Surrogate-model predictions

We ran ML-r2SCAN+rVV10 on Pb(100) on top of TbZn(110) and found that its work of separation (WoS) is 1.6 J/m2.
We ran ML-r2SCAN+rVV10 on CrB₄(100) on top of Mo₂B(101) and found that its work of separation (WoS) is 5.25 J/m2.
When Ag₃Sn(001) on top of MgTa₂O₆(100) is calculated with ML-r2SCAN+rVV10 (remark: this method failed a lab check: work of separation), the work of separation (WoS) is 0.47 J/m2.
We ran ML-r2SCAN+rVV10 on the Pb(001)–CoSi₂(111) interface (remark: this method has passed no lab check, and failed one on pairs that react) and found that its interfacial cleavage energy is 1.7 J/m2.
When the Sc(0001)–Mo₂N(100) interface is calculated with ML-r2SCAN+rVV10 (remark: this method has passed no lab check, and failed one on pairs that react), the interfacial cleavage energy is 3.89 J/m2.
We ran ML-r2SCAN+rVV10 on P63/mcm Ta5N6(0001) on Fm-3m Xe(100) (remark: this method failed a lab check: work of separation) and found that its work of separation (WoS) is 0.29 J/m2.
When FeAl₃Si₂(001) on top of Co₂AlSi₂(011̄1) is calculated with ML-r2SCAN+rVV10, the work of separation (WoS) is 2.82 J/m2.
When Li(100) on top of Ti₂Se(100) is calculated with ML-r2SCAN+rVV10, the work of separation (WoS) is 1.68 J/m2.
We ran ML-r2SCAN+rVV10 on SrRuO₃(100) on top of Co₂AlSi₂(112̄0) and found that its work of separation (WoS) is 2.17 J/m2.
We ran ML-r2SCAN+rVV10 on Ni₃P(100) on top of BaZnF₄(010) (remark: this method failed a lab check: work of separation) and found that its work of separation (WoS) is 0.58 J/m2.
We ran ML-r2SCAN+rVV10 on V₅Si₃(110) on top of Re(101̄0) and found that its work of separation (WoS) is 5.5 J/m2.
When AlB2-type YSi₂(101̄0) on top of YbSi₂(112̄1) is calculated with ML-r2SCAN+rVV10, the work of separation (WoS) is 1.68 J/m2.
When SrNbO₃(100) on top of KMgH₃(110) is calculated with ML-r2SCAN+rVV10 (remark: this method failed a lab check: work of separation), the work of separation (WoS) is 2.21 J/m2.
When FeCo(110) on top of InGaN₂(100) [wurtzite (11-20)] is calculated with ML-r2SCAN+rVV10 (remark: this method failed a lab check: work of separation), the work of separation (WoS) is 2.74 J/m2.
We ran ML-r2SCAN+rVV10 on Cu(100) on top of Cu₂SnTe₃(101) and found that its work of separation (WoS) is 1.65 J/m2.
We ran ML-r2SCAN+rVV10 on ThNi₂(101̄1) on top of TlErS₂(0001) (remark: this method failed a lab check: work of separation) and found that its work of separation (WoS) is 1.21 J/m2.